Estimated by a model fitted to DFT

{"formula": "fcc Cu (111)/tetragonal SrGa4 (103) stack", "xc": "surrogate r²SCAN+rVV10", "separation work [J/m^2]": 2.19}
{"formula": "monoclinic NbTe2 (20-1)/orthorhombic TiSi (001) stack", "xc": "surrogate r²SCAN+rVV10", "separation work [J/m^2]": 1.35}
{"formula": "orthorhombic Ba2ZnAs2 (010)/cubic PbS (100) stack", "xc": "surrogate r²SCAN+rVV10", "separation work [J/m^2]": 0.66}
{"formula": "tetragonal Zr2Ni (211)/hexagonal MoTe2 (0001) stack", "xc": "surrogate r²SCAN+rVV10", "remark": "this method failed a lab check: work of separation", "separation work [J/m^2]": 1.38}
{"formula": "cubic HfRu (110)/α-Pt2Si (101) stack", "xc": "surrogate r²SCAN+rVV10", "separation work [J/m^2]": 3.62}
{"formula": "hexagonal PtSn (10-11)/cubic Ca (110) stack", "xc": "surrogate r²SCAN+rVV10", "separation work [J/m^2]": 2.98}
{"formula": "P21/c Co2Al9(101) on Fm-3m InTe(110)", "xc": "surrogate r²SCAN+rVV10", "separation work [J/m^2]": 1.51}
{"formula": "orthorhombic ZrSi (001)/aragonite-type LaBO3 (011) stack", "xc": "surrogate r²SCAN+rVV10", "remark": "this method failed a lab check: work of separation", "separation work [J/m^2]": 1.29}